Approximate values from a learned model for known or invented materials

ML-r²SCAN gives CsPt₂P₂ in C2/m, #12 an ωp of 3.62 eV. ML-r²SCAN gives ScTaFeRu in P4mm an ωp of 3.15 eV. ML-r²SCAN gives CaPd₂Ga₃ in Cmcm, #63 an ωp of 4.13 eV. ML-r²SCAN gives La₃Al₃ZnSnGe in P4/mmm, #123 an ωp of 3.28 eV. ML-r²SCAN predicts that CrCuY6 in P4/mmm has an ωp of 2.17 eV. ML-r²SCAN gives PrTi4Zn8 in I4/mmm a plasma energy ħω_p (r2SCAN) of 2.49 eV. ML-r²SCAN gives ordered Hf₁.₅Zr₅.₅ScCuSn₃ in P6₃/mcm, #193 an ωp of 2.40 eV. ML-r²SCAN predicts that YCu2Sn in P63/mmc has an ωp of 4.26 eV. ML-r²SCAN gives La₁₂Mg₃Al₉Sn₄Pt₈ in P4mm, #99 an ωp of 2.14 eV. ML-r²SCAN gives Pt₆CrCo in Pm-3, #200 an ωp of 4.17 eV. ML-r²SCAN predicts that CoAuSb₂ in P-3m1, #164 has an ωp of 5.16 eV. ML-r²SCAN predicts that Pd₂Cu₅Ag₂ in C2/m, #12 has an ωp of 6.47 eV.